Surrogate-model predictions

Compound & Functional & Remark & Interface separation energy [J m-2] \\
\hline
Fe$_2$B(001)/Sc$_2$O$_3$(100) stack & estimated r2SCAN+rVV10 & this method failed a lab check: work of separation & 1.37 \\
Pm-3m SrTl(100) on Pnma SrRuO3(010) & estimated r2SCAN+rVV10 & - & 4.13 \\
YZn(100)/Y$_2$BiO$_2$(103) stack & estimated r2SCAN+rVV10 & - & 1.83 \\
Fddd TiGe2(111) on Cc Cu2SiS3(010) & estimated r2SCAN+rVV10 & this method failed a lab check: work of separation & 1.05 \\
SrP(10-10)/orthorhombic SrZrO$_3$(001) stack & estimated r2SCAN+rVV10 & - & 1.42 \\
I4/mcm Zr2Ni(101) on Fm-3m PbSe(110) & estimated r2SCAN+rVV10 & this method failed a lab check: work of separation & 2.55 \\
rhombohedral Ga$_2$O$_3$(01-12)/rhombohedral LaAlO$_3$(11-20) stack & estimated r2SCAN+rVV10 & - & 1.35 \\
In(001)/NdCd(100) stack & estimated r2SCAN+rVV10 & - & 2 \\
Pt$_2$Ge(11-21)/ScSi(001) stack & estimated r2SCAN+rVV10 & - & 3.71 \\
Pbam Y4C5(110) on Fm-3m BaTe(100) & estimated r2SCAN+rVV10 & this method failed a lab check: work of separation & 0.79 \\
Nb$_2$GaC(0001)/LaLuO$_3$(100) stack & estimated r2SCAN+rVV10 & this method failed a lab check: work of separation & 2.12 \\
P-3m1 CaMg2N2(0001) on P63/mmc GaS(0001) & estimated r2SCAN+rVV10 & - & 0.63 \\
K$_2$Te(110)/PbS(100) stack & estimated r2SCAN+rVV10 & - & 0.42 \\
PtTe(0001)/PdCu$_3$(111) stack & estimated r2SCAN+rVV10 & - & 1.64 \\
LaRhO$_3$(001)/BaSrTi$_2$O$_6$(100) [perovskite (110)] stack & estimated r2SCAN+rVV10 & - & 2.83 \\
NbAs (001) on top of BaSnF₆ (011̄2) & estimated r2SCAN+rVV10 & this method failed a lab check: work of separation & 2.3 \\